Surrogate-model predictions

formula  symmetry  system  method  migration barrier [eV]
In2O3  Ia-3  P migration by the vacancy mechanism, bixbyite, on In's site, paired with a vacancy of In, charge -3  ML-predicted r2SCAN meta-GGA  2.28
Ag  Fm-3m  Sn migration by the vacancy mechanism, fcc, on Ag's site, paired with a vacancy of Ag  ML-r2SCAN meta-GGA  0.62